Machine-learning estimates, not calculations

Crystal; Space group; Case; Functional; Remark; Result
monoclinic HfO2; -; La_Hf-Re_Hf complex; estimated HSE06; shallow levels aren't counted; 0/-1 ionization level above the VBM 3.92 eV
wurtzite BeO; -; one Na atom in place of a host Be atom directly beside Ca at a site normally held by Be; ML-predicted HSE06; shallow levels aren't counted; -1/-3 ionization level above the VBM 9.45 eV
α-quartz SiO2; -; Ag at a Si site next to a Mg atom occupying a Si site; ML-estimated HSE06; shallow levels aren't counted; 0/-1 level, VBM-referenced 1.87 eV
silicon; -; nearest-neighbour pair of Fe at an interstitial site and Ag substituting for Si; estimated HSE06; -; reaction energy gain for Ag_Si(0) + Fe_i(+1) → Ag_Si–Fe_i(+1) 0.87 eV
wurtzite ZnO; -; complex of Be at an interstitial site and F substituting for O at nearest-neighbour separation; estimated HSE06; -; complex binding energy with E_F at the conduction band's bottom -0.48 eV
2H-WS2; P63/mmc; Ga at a site normally held by S with the Nb_W substitutional defect as its nearest neighbour; ML-predicted HSE06; shallow levels aren't counted; thermodynamic +1/0 level above the valence band 0.13 eV
2H-MoS2; P63/mmc; one F atom in an interstitial position in the first coordination shell of Ta occupying one Mo site; ML-predicted HSE06; -; complex binding energy, Ta_Mo(-1) + F_i(-1) → Ta_Mo–F_i(-2) -0.32 eV
2H-WSe2; P63/mmc; Hf on the W sublattice immediately neighbouring the Se monovacancy; estimated HSE06; shallow levels aren't counted; location of ε(0/-1) above the valence band edge 0.18 eV
C; Fd-3m; B_C-O_i complex; surrogate HSE06; -; association energy for B_C(-1) + O_i(0) + h⁺ → B_C–O_i(0) 1.43 eV
rutile SnO2; -; single Ti atom replacing Sn with the O monovacancy as its nearest neighbour; ML-HSE06; -; binding energy associated with Ti_Sn(0) + v_O(+2) → Ti_Sn–v_O(+2) 0.5 eV
cubic Y2O3; -; germanium substituting for yttrium next to a S_O substitution; ML-predicted HSE06; -; stabilization energy of the pair in Ge_Y(-2) + S_O(0) → Ge_Y–S_O(-2) 1.2 eV
TiO2; I41/amd; Fe hopping via vacancies, anatase, on Ti's site, paired with a vacancy of Ti, charge -3; ML-predicted r2SCAN; -; energy barrier for diffusion (excluding formation) 2.2 eV
germanium; -; N interstitial in the first coordination shell of Fe at an interstitial site; surrogate HSE06; -; binding energy (positive if they attract) (Fermi level at the conduction band's bottom) 0.95 eV
4H-SiC; P63mc; Mo on C's site next to Si on C's site; surrogate HSE06; shallow levels aren't counted; transition level above valence band (+2/+1) 1.52 eV
crystalline InGaZnO4, with Ga and Zn ordered in rows; -; vacancy left by a missing Ga atom and one Si atom in place of a host Zn atom side by side; surrogate HSE06; shallow levels aren't counted; ε(0/-1) − E_V 1.2 eV
zinc-blende InP; -; Na_In-Zr_In complex; estimated HSE06; -; binding energy of the complex formed via Na_In(-2) + Zr_In(+1) → Na_In–Zr_In(-1) 0.64 eV